Estimates for ideal, clean interfaces

According to ML-r2SCAN+rVV10, AgMg(110)/SiO2(001) (α-cristobalite type) (remark: this method failed a lab check: a work of adhesion's change between two substrates) has an interfacial work of separation of 1.86 J m⁻².
At the ML-r2SCAN+rVV10 level, P4/mcc NbTe4(111) on P42/mnm MoO2(100) shows an interfacial work of separation of 0.47 J m⁻².